Surrogate-model predictions

tetragonal MoSi$_{2}$(001) on a β-Mn-type Mo$_{3}$Al$_{2}$C(100) substrate by ML-r²SCAN+rVV10 => W$_{sep}$ 3.83 J m-2
cubic Mo$_{3}$Ge(100) on a cubic SrSe(100) substrate by ML-r²SCAN+rVV10 (remark: this method failed a lab check: work of separation) => W$_{sep}$ 1.11 J m-2
Pm-3m NbRh3(110) on I41/amd Mo2N(100) by ML-r²SCAN+rVV10 => W$_{sep}$ 3.97 J m-2
Fd-3m ZrMo2(100) on I41/amd YSi2(101) by ML-r²SCAN+rVV10 => W$_{sep}$ 3.79 J m-2
tetragonal CoPt(101) on a cubic Cu$_{3}$Au(111) substrate by ML-r²SCAN+rVV10 => W$_{sep}$ 3.64 J m-2
Ba(110) on B-ended MgB2(0001) (aluminium diboride structure) by ML-r²SCAN+rVV10 (remark: this method has passed no lab check, and failed one on pairs that react) => W$_{sep}$ 2.95 J m-2
orthorhombic Ru$_{5}$Si$_{3}$(100) on an orthorhombic Ca$_{2}$Sn(001) substrate by ML-r²SCAN+rVV10 (remark: this method failed a lab check: work of separation) => W$_{sep}$ 2.55 J m-2
tetragonal LaOCl(001) on a cubic CsPbBr$_{3}$(100) substrate by ML-r²SCAN+rVV10 => W$_{sep}$ 0.36 J m-2
Mn5Si3-type Y$_{5}$Si$_{3}$(0001) on a hexagonal HfB$_{2}$(0001) substrate by ML-r²SCAN+rVV10 => W$_{sep}$ 3.7 J m-2
Pm-3m TbMg(110) on Fm-3m HfN(100) by ML-r²SCAN+rVV10 => W$_{sep}$ 2.01 J m-2
Fm-3m DyH2(111) on Fm-3m AcH2(111) by ML-r²SCAN+rVV10 => W$_{sep}$ 0.94 J m-2
fcc Ag(100) on a rhombohedral Pd$_{20}$Te$_{7}$(01$\bar{1}$2) substrate by ML-r²SCAN+rVV10 => W$_{sep}$ 2.12 J m-2
tetragonal CuInSe$_{2}$(101) on a cubic LuNiSb(110) substrate by ML-r²SCAN+rVV10 => W$_{sep}$ 1.55 J m-2
cubic Mo$_{3}$Ga(100) on a cubic MgTe$_{2}$(100) substrate by ML-r²SCAN+rVV10 (remark: this method failed a lab check: work of separation) => W$_{sep}$ 2.52 J m-2
orthorhombic ZrPtGe(001) on a hexagonal InGaO$_{3}$(10$\bar{1}$0) substrate by ML-r²SCAN+rVV10 (remark: this method failed a lab check: work of separation) => W$_{sep}$ 1.99 J m-2
Cd(0001)/Sn-terminated SrSnO$_{3}$(010) (orthorhombic perovskite type) interface by ML-r²SCAN+rVV10 (remark: this method failed a lab check: a work of adhesion's change between two substrates) => W$_{sep}$ 1.06 J m-2
hexagonal Ru(10$\bar{1}$1) on a cubic TaC(100) substrate by ML-r²SCAN+rVV10 => W$_{sep}$ 3.67 J m-2
rhombohedral Bi$_{4}$Se$_{3}$(0001) on a fluorite CaF$_{2}$(111) substrate by ML-r²SCAN+rVV10 (remark: this method failed a lab check: work of separation) => W$_{sep}$ 0.23 J m-2
spinel Mg$_{2}$GeO$_{4}$(110) on an orthorhombic Sc$_{2}$Te$_{3}$(001) substrate by ML-r²SCAN+rVV10 => W$_{sep}$ 1.45 J m-2
bcc Cr(110) on a cubic Mo$_{3}$Si(100) substrate by ML-r²SCAN+rVV10 => W$_{sep}$ 4.43 J m-2
cubic ScAl$_{3}$(100) on a cubic LuS(100) substrate by ML-r²SCAN+rVV10 => W$_{sep}$ 1.54 J m-2
cubic AcH$_{2}$(110) on a rhombohedral NaInSe$_{2}$(10$\bar{1}$4) substrate by ML-r²SCAN+rVV10 (remark: this method failed a lab check: work of separation) => W$_{sep}$ 1.4 J m-2
P63/mmc Ti2GaN(0001) on P6/mmm YGa2(10-11) by ML-r²SCAN+rVV10 => W$_{sep}$ 3.36 J m-2
tetragonal Ta$_{4}$N$_{5}$(100) on a TiSi$_{2}$(010) [Fddd] substrate by ML-r²SCAN+rVV10 => W$_{sep}$ 2.63 J m-2